ML-DFT (r2SCAN) gives a (1 1 0)-oriented surface of Mn1 Nb1 O6 Ta1 (space group P4₂nm, no. 102) an ionization potential of 6.02 eV. ML-r2SCAN+rVV10 predicts that a (1 1 0)-oriented surface of Cl4 K2 S1 (space group Fmm2, no. 42) has a surface energy of 0.21 J/m2. ML-r2SCANh predicts that Bi4 Cu3 Lu3 (space group I4̄3d, no. 220) has an electronic permittivity of 25.7. ML-DFT (r2SCAN) gives Fe3 Ge3 Mo1 V1 (space group Imm2, no. 44) a plasma frequency of 2.01 eV. ML-hybrid DFT (HSE06) predicts that Al1 S1 (space group R3̄m, no. 166) has an estimated band gap of 2.11 eV. ML-hybrid DFT (HSE06) predicts that Cl3 Cs1 Hg1 (space group P3₂, no. 145) has an estimated band gap of 2.32 eV. ML-r2SCAN+U predicts that TlMnAlO5 (space group Pbam) has an estimated band gap of 1.44 eV. ML-r2SCAN+rVV10 gives melt-quenched amorphous titanium germanium oxide (Ge/(Ti+Ge) = 0.5) (remark: a learned potential made the glass) a formation energy of -2.49 eV/atom. ML-r2SCAN with HSE06 band edges gives the O vacancy in O7 Sr3 Ti2 (space group Cmc2₁, no. 36) (growth conditions most conducive to defect formation) (remark: further charges may be stable) a formation energy with Fermi level in mid gap of -2.72 eV. ML-r2SCAN+rVV10 predicts that Ge3 La8 S1 Se4 (space group R3̄m, no. 166) has a plasma frequency of 3.06 eV. ML-GW (G0W0 from HSE06) gives In5O7 (space group I-42d) an estimated band gap of 0.47 eV. ML-r2SCAN with HSE06 band edges gives MnCoSi on ZnO(0001) (remark: this method failed a lab check) an electron barrier of -0.22 eV. ML-DFT (r2SCAN) gives Al3 Hf1 La2 Si2 Zn2 (space group P3̄m1, no. 164) a plasma frequency of 3.22 eV. ML-r2SCAN+rVV10 gives a film of cubic germanium telluride (111) on NbRu (111) (remark: this method failed a lab check) a work of separation of 3.07 J/m². ML-r2SCAN+rVV10 predicts that amorphous Al42H35N23 at 2.363 g/cm³ (remark: a learned potential made the glass) has a Young's modulus of 193 GPa. ML-r2SCAN+U+rVV10 gives Be2 Cl6 Mn1 (space group C2/c, no. 15) a formation energy of -1.58 eV/atom.